* BiLiO2 in P21/c: ML-HSE06 predicted band gap E_g 3.37 eV